Approximate values from a learned model for materials that may not exist

HoMnSn (Pnma, No. 62) by ML-DFT-r2SCAN -> unscreened plasma frequency 1.81 eV
CaCuGe (Pnma, No. 62) by ML-r2SCAN, from the Fermi surface -> average plasma frequency ω_p 3.70 eV
YPd2Al2 (P4/nmm, No. 129) by ML-DFT-r2SCAN -> unscreened plasma frequency 4.91 eV
Sr6Al2Ir3Pt (Cmm2, No. 35) by ML-DFT-r2SCAN -> unscreened plasma frequency 2.43 eV
NbMoO2 (P21, No. 4) by ML-DFT-r2SCAN -> unscreened plasma frequency 3.61 eV
Ba2RhTiSb2 (P-6m2) by ML-r2SCAN+rVV10 -> unscreened plasma frequency 2.00 eV
Sc8Zn2FeIr2Pt2Rh (Cm, No. 8) by ML-DFT-r2SCAN -> unscreened plasma frequency 2.90 eV
IrPtGa3 (C2/m, No. 12) by ML-DFT-r2SCAN -> unscreened plasma frequency 4.23 eV
Sr6Ag5Sn (Cmmm, No. 65) by ML-DFT-r2SCAN -> unscreened plasma frequency 3.18 eV
Ni8AgTe2 (C2/m) by ML-DFT-r2SCAN -> unscreened plasma frequency 3.05 eV
InAg3Bi4Au10 (Cm) by ML-DFT-r2SCAN -> unscreened plasma frequency 4.27 eV
Sr2MgAl3 (R-3m, No. 166) by ML-DFT-r2SCAN -> unscreened plasma frequency 4.84 eV
CaPd5P2 (Immm, No. 71) by ML-DFT-r2SCAN -> unscreened plasma frequency 3.40 eV
IrPdAl2 (P4/mmm, No. 123) by ML-DFT-r2SCAN -> unscreened plasma frequency 6.09 eV
Y2IrAu2 (C2/c, No. 15) by ML-DFT-r2SCAN -> unscreened plasma frequency 2.81 eV
TiWFe3Be (P63mc, No. 186) by ML-DFT-r2SCAN -> unscreened plasma frequency 2.23 eV